Crystal	Space group	System	Method	E_surf [J/m²]
NbWFe4	F-43m	(331) surface	ML-r²SCAN	2.9
BeAl2Te3S(110) slab	Fd-3m	-	ML-r²SCAN	0.3
AgTaS3	Cc	(221) surface	ML-r²SCAN	0.3
Ca2SiGeAs2P2(101) slab	P4	-	ML-r2SCAN+rVV10	0.7
Sm4Pd3Ag(112) slab	P4/mmm	-	ML-r²SCAN	1.0
Y2Sc3S4(0001) slab	P-3m1	-	ML-r2SCAN+rVV10	1.3
Ti3W2SiN4(10-10) slab	P63/mmc	-	ML-r²SCAN	1.8
Mg2Ta2Mo5N10(111) slab	P-4m2	-	ML-r²SCAN	2.4
LiGdSi2N4(110) slab	I-4	-	ML-r²SCAN	2.0
Sc3MgTe2(22-1) slab	C2/c	-	ML-r2SCAN+rVV10	0.8
Na7SbMgPd(111) slab	P4mm	-	ML-r²SCAN	0.3
TaB (tantalum monoboride)	Pnma	(111) face	ML-r²SCAN	3.4
Ba3SrLa9Zr32U3(010) slab	C2/c	-	ML-r²SCAN	0.9
Tl6TeS2(11-21) slab	P31m	-	ML-r2SCAN+rVV10	0.3
Fe2CoCu18Sn6	P-62m	(21-30) surface	ML-r²SCAN	1.1
KHf2N3(01-13) slab	P-3m1	-	ML-r²SCAN	1.2
Na3PdC2(11-1) slab	P2	-	ML-r²SCAN	0.4
ordered AgIn0.5Al0.5(101) slab	Pmma	-	ML-r²SCAN	0.7
LaRuZn(11-1) slab	C2	-	ML-r²SCAN	1.0
Bi16O7TeF32(101) slab	P1	-	ML-r2SCAN+rVV10	0.5
Zr10Ta7C16O2(0001) slab	P-3m1	-	ML-r²SCAN	0.2
KPt3Ga2(10-10) slab	P6/mmm	-	ML-r²SCAN	1.1
V2Hf2O9(010) slab	Fdd2	-	ML-r2SCAN+rVV10	0.9
NiInCr4S8(210) slab	F-43m	-	ML-r²SCAN	0.8